Estimates, from a fitted model

For each compound: ML-estimated static dielectric constant; ML-estimated enthalpy of formation from the elements [eV/atom]; ML-estimated polycrystalline bulk modulus [GPa]; ML-estimated energy gap [eV]
Ca₀.₆₇Sr₀.₃₃MnO₃ 36.5 -2.56 174 1.46
CsSb₃ 14.2 -0.27 12.1 0.71
Ca₄FeB₃O₁₀ 11.1 -2.96 108 2.90
C₄H₂O₂NSCl 4.33 -0.21 11.0 2.81
TlAlS₂ 25.1 -1.02 33.2 2.74
Co₂CdO₄ 10.3 -1.35 212 1.71
TbSbO₄ 13.5 -2.68 158 4.09
Ba₃Ge₅O₁₃ 10.1 -2.43 74 4.45